Machine-learning estimates, not calculations

Within ML-estimated HSE06, Na at an interstitial site adjacent to the Li_i defect in wurtzite AlN (remark: shallow levels aren't counted) is found to have a (+2/0) level measured from the valence band maximum of 4.67 eV.